ML-r2SCAN predicts that Re3Mo (space group I4/mmm) (remark: probably metallic, and in good metals electrons carry most of the heat) has a minimum lattice thermal conductivity of 1.0 W/(m K).